Machine-learning estimates, not calculations

surrogate r²SCAN+rVV10 run on Pmmn Cu3Ge(001) on P-6m2 WC(10-11) finished: ideal work of separation = 3.39 J m⁻²
surrogate r²SCAN+rVV10 run on F-43m ZnSe(110) with a P6/mmm HfB2(0001) overlayer (remark: this method failed a lab check: work of separation) finished: ideal work of separation = 2.64 J m⁻²
surrogate r²SCAN+rVV10 run on P6_3mc GaN(10-10) with a Fm-3m SnF3(111) overlayer finished: ideal work of separation = 1.13 J m⁻²
surrogate r²SCAN+rVV10 run on Pm-3m ErMg(110) on C2/m Ni3Sn4(100) finished: ideal work of separation = 3.03 J m⁻²
surrogate r²SCAN+rVV10 run on P6_3mc ZnO(11-20) with a P2/c Lu2WO6(100) overlayer finished: ideal work of separation = 1.32 J m⁻²
surrogate r²SCAN+rVV10 run on P6/mmm YSi2(10-10) with a P6_322 Ni3N(10-11) overlayer finished: ideal work of separation = 4.28 J m⁻²
surrogate r²SCAN+rVV10 run on P4/nmm ThOTe(001) with a R-3m B13C2(01-15) overlayer (remark: this method failed a lab check: work of separation) finished: ideal work of separation = 0.99 J m⁻²
surrogate r²SCAN+rVV10 run on P4_2/mnm CoF2(100) with a P-3m1 Ba3MgNb2O9(01-11) overlayer finished: ideal work of separation = 0.76 J m⁻²
surrogate r²SCAN+rVV10 run on P2/c ScNbO4(110) with a Pnma Ni2Si(100) overlayer (remark: this method failed a lab check: work of separation) finished: ideal work of separation = 1.23 J m⁻²
surrogate r²SCAN+rVV10 run on Pbcn CaNb2O6(010) with a P6_3/mcm Ti5Si3(10-10) overlayer (remark: this method failed a lab check: work of separation) finished: ideal work of separation = 2.43 J m⁻²
surrogate r²SCAN+rVV10 run on P6_3/mmc Zn(0001) with a Ccce AuSn4(001) overlayer finished: ideal work of separation = 0.98 J m⁻²
surrogate r²SCAN+rVV10 run on Fm-3m Pb(100) on I4/mcm Cr5B3(001) finished: ideal work of separation = 2.61 J m⁻²
surrogate r²SCAN+rVV10 run on P-3m1 HfTe2(0001) with a Fd-3m HfW2(111) overlayer finished: ideal work of separation = 1.92 J m⁻²
surrogate r²SCAN+rVV10 run on I-42m Zr3GeO8(001) with a Pm-3m PdCu3(100) overlayer (remark: this method failed a lab check: work of separation) finished: ideal work of separation = 1.37 J m⁻²
surrogate r²SCAN+rVV10 run on Fd-3m ZrW2(111) with an Im-3m W(111) overlayer finished: ideal work of separation = 5.69 J m⁻²
surrogate r²SCAN+rVV10 run on P6_3/mmc NbSe2(0001) with a Fm-3m Ir(100) overlayer finished: ideal work of separation = 2.04 J m⁻²
surrogate r²SCAN+rVV10 run on Pm-3n Mo3Si(100) on P6/mmm HfB2(11-20) finished: ideal work of separation = 5.05 J m⁻²
surrogate r²SCAN+rVV10 run on R-3c Zr3O(0001) with a Pm-3m NiAl(110) overlayer finished: ideal work of separation = 3.81 J m⁻²
surrogate r²SCAN+rVV10 run on Pm-3m CsCl(100) with an Ibam SiS2(010) overlayer finished: ideal work of separation = 0.26 J m⁻²
surrogate r²SCAN+rVV10 run on P6/mmm La10Si8O3(10-10) with an Im-3m Ir3Ge7(110) overlayer finished: ideal work of separation = 2.36 J m⁻²
surrogate r²SCAN+rVV10 run on P6_3mc PbI2(0001) [4H polytype] with an I4_1/amd Sn(100) overlayer (remark: this method failed a lab check: work of separation) finished: ideal work of separation = 0.24 J m⁻²
surrogate r²SCAN+rVV10 run on Fm-3m NdSe(100) on Pm-3n Mo3Ga(110) finished: ideal work of separation = 2.49 J m⁻²
surrogate r²SCAN+rVV10 run on Pnnm NiSb2(110) with a Pm-3m MgAg(111) overlayer finished: ideal work of separation = 2.03 J m⁻²
surrogate r²SCAN+rVV10 run on I4/mmm In(101) with a P2_1/m ZrTe3(001) overlayer finished: ideal work of separation = 0.59 J m⁻²
surrogate r²SCAN+rVV10 run on Pm-3m CsAu(110) with a R-3 Ba2BiSbO6(11-20) overlayer finished: ideal work of separation = 0.46 J m⁻²
surrogate r²SCAN+rVV10 run on Fm-3m TaC(100) with a P6/mmm NbB2(10-11) overlayer finished: ideal work of separation = 2.27 J m⁻²
surrogate r²SCAN+rVV10 run on C2/m BiSe2(100) with a F-43m ScNiSb(110) overlayer finished: ideal work of separation = 2.17 J m⁻²
surrogate r²SCAN+rVV10 run on F-43m BeS(110) on P-421m AgYTe2(001) finished: ideal work of separation = 0.32 J m⁻²
surrogate r²SCAN+rVV10 run on Pnma ZrPtGe(001) with a Pm-3m NdHg(100) overlayer finished: ideal work of separation = 3.29 J m⁻²
surrogate r²SCAN+rVV10 run on P-3m1 Ta2C(0001) with a R-3m Ti8C5(0001) overlayer finished: ideal work of separation = 6.23 J m⁻²
surrogate r²SCAN+rVV10 run on corundum-type Ga2O3(0001) with a Na(110) overlayer (remark: this method failed a lab check: a work of adhesion's change between two substrates) finished: ideal work of separation = 1.5 J m⁻²
surrogate r²SCAN+rVV10 run on I4/mmm Ca4As2O(001) with a P2_13 RhSi(100) overlayer (remark: this method failed a lab check: work of separation) finished: ideal work of separation = 1.9 J m⁻²